Machine-learning estimates, not calculations

When zinc diffusing interstitially in Al2O3 (alumina) (R-3c) (corundum, neutral charge state) is calculated with ML-DFT (r2SCAN), the migration barrier is 1.52 eV.

We ran ML-hybrid DFT (HSE06) on interstitial carbon next to interstitial lithium in wurtzite gallium nitride (P6_3mc) and found that its binding energy (positive if they attract) (C_i(+1) + Li_i(+1) → C_i–Li_i(+2)) is -0.1 eV.

We ran surrogate hybrid DFT (HSE06) on a vacancy of O next to interstitial Li in HfO2 (Pca21) and found that its binding energy (positive if they attract) (between neutral defects) is 1.34 eV.

When interstitial beryllium next to interstitial beryllium in InGaZnO4 (IGZO) (P2/m) (ordered arrangement of the alloy atoms) is calculated with estimated hybrid DFT (HSE06), the binding energy (positive if they attract) (Fermi level at the conduction band's bottom) is -0.61 eV.

We ran estimated hybrid DFT (HSE06) on a strontium-for-indium substitution next to a zinc-for-indium substitution in bixbyite indium oxide and found that its binding energy (positive if they attract) (Fermi level at mid-gap) is -0.03 eV.

When bismuth on a lattice site next to interstitial iron in diamond cubic silicon (Fd-3m) is calculated with surrogate hybrid DFT (HSE06), the binding energy (positive if they attract) (Bi_Si(+1) + Fe_i(0) → Bi_Si–Fe_i(+1)) is 0.03 eV.

We ran ML-estimated hybrid DFT (HSE06) on Be on Si's site next to La on Si's site in Si2N2O (Cmc21) and found that its binding energy (positive if they attract) (between neutral defects) is 2.25 eV.

We ran ML-estimated hybrid DFT (HSE06) on a bromine-for-germanium substitution next to a silicon vacancy in zinc blende SiGe (ordered arrangement of the alloy atoms) and found that its binding energy (positive if they attract) (between neutral defects) is 3.62 eV.

When Li on In's site next to Si on P's site in zinc-blende InP (F-43m) is calculated with ML-predicted hybrid DFT (HSE06), the binding energy (positive if they attract) (between neutral defects) is 1.06 eV.

We ran ML-estimated hybrid DFT (HSE06) on interstitial chromium next to interstitial hydrogen in β-silicon nitride and found that its binding energy (positive if they attract) (Cr_i(+1) + H_i(+1) → Cr_i–H_i(+2)) is -0.39 eV.

We ran ML-hybrid DFT (HSE06) on a strontium-for-tungsten substitution next to interstitial hydrogen in 2H-tungsten disulfide (remark: shallow levels aren't counted) and found that its transition level above valence band (+1/0) is 0.04 eV.

We ran surrogate hybrid DFT (HSE06) on a boron-for-silicon substitution next to a tellurium-for-oxygen substitution in quartz (silica) (P3_221) and found that its binding energy (positive if they attract) (B_Si(0) + Te_O(0) → B_Si–Te_O(0)) is 3.08 eV.

When interstitial beryllium next to interstitial nickel in wurtzite aluminum nitride (P6_3mc) is calculated with ML-estimated hybrid DFT (HSE06), the binding energy (positive if they attract) (Be_i(0) + Ni_i(0) → Be_i–Ni_i(0)) is 0.58 eV.

We ran ML-hybrid DFT (HSE06) on arsenic on a lattice site next to interstitial manganese in cubic diamond (carbon) and found that its binding energy (positive if they attract) (Fermi level at mid-gap) is -0.5 eV.

When cobalt on a lattice site next to interstitial manganese in germanium-I is calculated with ML-hybrid DFT (HSE06), the binding energy (positive if they attract) (Fermi level at the valence band's top) is 0.78 eV.

When a niobium-for-silicon substitution next to interstitial sodium in zircon (ZrSiO4) is calculated with ML-hybrid DFT (HSE06) (remark: shallow levels aren't counted), the transition level above valence band (+2/+1) is 4.21 eV.

We ran ML-estimated hybrid DFT (HSE06) on a boron-for-carbon substitution next to a bismuth-for-silicon substitution in 4H-silicon carbide (remark: shallow levels aren't counted) and found that its transition level above valence band (0/-2) is 3.07 eV.

We ran ML-predicted hybrid DFT (HSE06) on C on Zn's site next to interstitial K in wurtzite ZnO (P63mc) and found that its binding energy (positive if they attract) (C_Zn(+2) + K_i(+1) → C_Zn–K_i(+3)) is -0.37 eV.

When Mo on Ga's site next to Zn on Ga's site in β-Ga2O3 (C2/m) is calculated with ML-estimated hybrid DFT (HSE06) (remark: shallow levels aren't counted), the transition level above valence band (0/-1) is 3.6 eV.

When a silicon-for-lanthanum substitution next to a silicon-for-lanthanum substitution in hexagonal lanthanum oxide (P-3m1) is calculated with ML-hybrid DFT (HSE06), the binding energy (positive if they attract) (Fermi level at the conduction band's bottom) is 0.65 eV.

We ran ML-estimated DFT (r2SCAN) on zirconium diffusing interstitially in CaF2 (calcium fluoride) (Fm-3m) (fluorite-type, 2+ charge state) and found that its migration barrier is 2.03 eV.

We ran estimated hybrid DFT (HSE06) on a sulfur-for-oxygen substitution next to interstitial cobalt in rock salt magnesium oxide (remark: shallow levels aren't counted) and found that its transition level below conduction band (+2/+1) is 3.48 eV.

When a tellurium-for-oxygen substitution next to interstitial nickel in m-zirconia is calculated with ML-estimated hybrid DFT (HSE06) (remark: shallow levels aren't counted), the transition level above valence band (-1/-2) is 5 eV.

We ran ML-hybrid DFT (HSE06) on phosphorus diffusing interstitially in MoS2 (molybdenum disulfide) (P6_3/mmc) (bulk 2H, neutral charge state) and found that its migration barrier is 0.83 eV.